Q: What does ML-HSE give for RbTlRe2Sb2O11 in P-3m1?
A: The optical permittivity ε_opt is 3.61.

Q: What does ML-r²SCAN give for Al in dilute solid solution in Ti in P63/mmc?
A: The heat of solution with respect to the pure elemental solute is -1.01 eV.

Task: estimate the ML-r2SCAN with hybrid band edges result for amorphous Ti0.6Ga0.4O1.8 on Ge (remark: a learned potential made the glass; this method failed a lab check).
Answer: electron tunneling barrier 1.36 eV

Q: What does ML-HSE06 + spin-orbit coupling give for the junction between In0.0625Al0.5625Ga0.375As and AlAsSb (Sb fraction 0.625), (110) orientation, at the in-plane lattice constant of GaSb (remark: this method failed a lab check)?
A: The band offset CBM(AlAs0.375Sb0.625) − CBM(In0.0625Al0.5625Ga0.375As) is 0.78 eV.

Task: estimate the ML-r2SCAN+rVV10 result for Cs2SrCaCl6 in P2/c.
Answer: K0 24.3 GPa

Task: estimate the ML-HSE result for Rb4TlF5 in I4.
Answer: heat of formation -2.51 eV per atom

Task: estimate the ML-r2SCAN+rVV10 result for amorphous Al70Y17Zr13 oxide (remark: a learned potential made the glass).
Answer: Young's modulus of elasticity 140 GPa

Q: What does ML-r2SCAN+rVV10 give for Mg4TeSe3 in Pmn21?
A: The modulus of rigidity is 15.5 GPa.

Task: estimate the ML-RPBE result for the (001) surface of Ti4O5 in I4/m.
Answer: RPBE ΔE_ads(*N) -0.46 eV

Q: What does ML-r2SCAN+rVV10 with HSE06 band edges give for Au (111) [Fm-3m] on top of AlAs (111)B [F-43m], lattice match 3 (remark: this method failed a lab check)?
A: The electron barrier height is 1.16 eV.

Task: estimate the ML-r²SCAN result for Ta8Ni3In13 in R-3m.
Answer: predicted bandgap energy 0.00 eV

Q: What does an ML model of a learned potential give for Y0.42Al0.25Si0.17Sc0.16O1.58 glass?
A: The density is 4.03 g/cm^3.

Q: What does ML-r2SCAN+U give for SrMnSO6 in P1?
A: The K0 is 94 GPa.

Q: What does ML-r2SCAN+rVV10 give for AgVIr2(210) in Fm-3m?
A: The workfunction is 4.61 eV.

Q: What does ML-r²SCAN give for Ba7Ge2 in P-31m?
A: The modulus of rigidity is 7.0 GPa.

Task: estimate the ML-r²SCAN result for a neutral N-site vacancy (V_N) in LiTi2N3 in P-3m1 (μ_N at the N-rich limit).
Answer: formation energy E_f 2.20 eV